Estimated by a model fitted to DFT

## diamond cubic Si (space group Fd-3m), K_Si-C_i pair
ML-HSE06 results
fixed-charge binding energy (q = -1): 1.74 eV

## β-Ga2O3, extra H atom between lattice sites adjacent to an extra Na atom between lattice sites
ML-predicted HSE06 results
binding energy (positive if they attract) (between neutral defects): 0.01 eV

## Al2O3 (space group C2/m), -2 state of vacancy-mediated C_Al (V_Al partner), θ-phase
ML-estimated r2SCAN results
long-range migration barrier: 3.44 eV

## monoclinic HfO2, substitutional Sc on the Hf site immediately neighbouring As substituting for O
ML-predicted HSE06 results
energy gain upon As_O(-1) + Sc_Hf(-1) → As_O–Sc_Hf(-2): -0.12 eV

## m-ZrO2, Se_O-Si_Zr complex
ML-estimated HSE06 results
remark: shallow levels aren't counted
(+6/+4) level measured from the valence band maximum: 0.28 eV

## wurtzite AlN, Cl on the N sublattice in the first coordination shell of substitutional B on the Al site
ML-estimated HSE06 results
binding energy evaluated at mid-gap: 1.22 eV

## SiC, P interstitial with charge +1, 3C
ML-estimated r2SCAN results
migration barrier: 1.98 eV

## β-Si3N4 (space group P63/m), one Sn atom in place of a host Si atom directly beside B on the Si sublattice
estimated HSE06 results
neutral binding energy: 0.32 eV

## cubic cadmium telluride, defect pair of vanadium at an interstitial site and hydrogen at an interstitial site
ML-estimated HSE06 results
remark: shallow levels aren't counted
(+3/+2) charge transition level below the CBM: 1.49 eV

## bulk hexagonal BN, Lu_B-N_B complex
ML-HSE06 results
remark: shallow levels aren't counted
ε(0/-1) − E_V: 4.26 eV